Throughout this document, values are a machine-learned model's estimates of what the named functional would produce, not calculations or measurements. Some random noise has been added.

The predicted E_bind for neutral defects (energy released on pairing) for a complex of O-site Te and B in an interstitial position in tetragonal strontium titanate, using ML-predicted HSE06, is -0.55 eV.
The short answer is that the ML-predicted HSE06 E_bind for neutral defects (energy cost of separating the pair) for a Cr_Hf-B_Hf pair in o-hafnium dioxide (Pca21) is 1.0 eV.
The binding energy (positive if they attract) (between neutral defects) that ML-predicted HSE06 assigns to the F_S–Sb_S center in zinc blende ZnS (F-43m) is 2.61 eV.
Going by ML-predicted HSE06, the binding energy (positive if they attract) (between neutral defects) for As on Si's site next to Pd on Hf's site in HfSiO4 (I41/amd) should be 6.0 eV.
In the case of a complex of an interstitial iron atom and vanadium at the aluminum position in wurtzite aluminium nitride (No. 186), the association energy (energy cost of separating the pair) for neutral pair from neutral constituents from ML-predicted HSE06 is 1.1 eV.
Our ML-predicted HSE06 estimate of the binding energy (positive if they attract) (between neutral defects) for N on O's site next to interstitial Mo in rhombohedral LaAlO3 (R-3c) is about 4.10 eV.
Next is a defect pair of Zn in an interstitial position and Ru in an interstitial position (Zn_i–Ru_i) in CaF2 (Fm-3m), where ML-predicted HSE06 puts the binding energy (positive if they attract) (between neutral defects) at 0.5 eV.
The ML-predicted HSE06 data give the binding energy (energy released on pairing) for neutral pair from neutral constituents for interstitial Nb next to interstitial W in HfO2 (Pca21) as 1.0 eV.
Next is As on S's site next to interstitial Ag in zinc-blende ZnS (F-43m), where ML-predicted HSE06 puts the binding energy (energy released on pairing) for neutral defects at about 3.27 eV.
Checked the ML-predicted HSE06 binding energy E$_b$ for neutral defects (isolated defects minus complex) for interstitial B next to interstitial Zn in C (Fd-3m) and got about 3.7 eV.
Result for a C–Si defect pair (CAs–SiAs) in zincblende AlAs, ML-predicted HSE06 level, binding energy (positive if they attract) (between neutral defects): 0.38 eV.
The binding energy (neutral defects, isolated defects minus complex) for a pair made of substitutional Sb on the Zn site and substitutional Mg on the Zn site in cubic ZnSe, according to ML-predicted HSE06, is 1.1 eV.
The ML-predicted HSE06 number for the binding energy (neutral pair relative to its separate neutral parts, positive if bound) of a defect pair in single-layer MoSe<sub>2</sub> with one tellurium atom in place of a host Se atom next to oxygen substituting for Se is about 0.8 eV.
Here the association energy for neutral pair from neutral constituents (energy cost of separating the pair) for a complex of a Ni-on-Ti substitution and interstitial Ta in rutile (titanium(IV) oxide) is given by ML-predicted HSE06 as 4.87 eV.
Result for Ti-site As paired with O-site P in rutile titania (P42/mnm), ML-predicted HSE06 level, binding energy (positive if they attract) (between neutral defects): about 2.4 eV.
